Machine-learning estimates, not calculations

When Fm-3m Co2MnSi(111) on C2/m TaSb2(001) is calculated with ML-r²SCAN+rVV10, the work of separation is 3.97 J/m².
We ran ML-r²SCAN+rVV10 on CsBr(110) grown on KNdTe2(10-11) and found that its work of separation is 0.3 J/m².
We ran ML-r²SCAN+rVV10 on Fd-3m Ge(100) on Fdd2 Sr3P4(110) and found that its work of separation is 1.18 J/m².
We ran ML-r²SCAN+rVV10 on PtGe2(110) grown on BeSe(110) (remark: this method failed a lab check: work of separation) and found that its work of separation is 0.39 J/m².
We ran ML-r²SCAN+rVV10 on Cu(111) bonded to quartz-type GeO2(0001) (remark: this method failed a lab check: a work of adhesion's change between two substrates) and found that its work of separation is 0.37 J/m².
When SrCO3(001) grown on t-HfO2(100) is calculated with ML-r²SCAN+rVV10, the work of separation is 1.5 J/m².
When Zr2InN(0001) grown on Ba3SnO(100) is calculated with ML-r²SCAN+rVV10, the work of separation is 1.74 J/m².
We ran ML-r²SCAN+rVV10 on Hf5Si3(10-10) grown on GaP(110) (remark: this method failed a lab check: work of separation) and found that its work of separation is 2.71 J/m².